Values estimated by a neural network for known or invented materials:

When Li in an interstitial position in MgSnN$_2$ [Pna2$_1$] is calculated with ML-DD-RSH-CAM (remark: further charges may be stable), the transition level ε(+/0) measured from the VBM is 2.88 eV. We ran ML-hybrid DFT (HSE06) on CoHf$_7$Zr$_8$O$_{32}$ [I-42m] and found that its predicted bandgap energy is 2.83 eV. When Hf2Zr2ScC4O [C2/m] is calculated with ML-DFT (r2SCAN), the enthalpy of formation is -1.48 eV atom⁻¹. We ran ML-r2SCAN+rVV10 on Y$_2$Si$_2$O$_7$(111) (thortveitite structure) with a CuAu(101) overlayer (remark: this method failed a lab check) and found that its work of separation W$_{sep}$ is 0.77 J/m². We ran ML-DFT (r2SCAN) on GaSb(001) with a CoSn$_2$ overlayer and found that its γ$_{int}$ is 0.60 J/m². When an O interstitial in Dy$_2$W$_3$O$_{12}$ [R-3c] is calculated with ML-hybrid DFT (HSE06) (remark: further charges may be stable; 4f levels left out), the transition level ε(+/0) measured from the VBM is 1.06 eV. When In$_2$SiPdRh [C2/c] is calculated with ML-DFT (r2SCAN), the K$_0$ is 119 GPa. We ran ML-BEEF-vdW, on RPBE's structures on the (011) surface plane of TaAl$_5$Ir$_8$ [C2/m] and found that its H adsorption energy (BEEF-vdW) is -0.58 eV.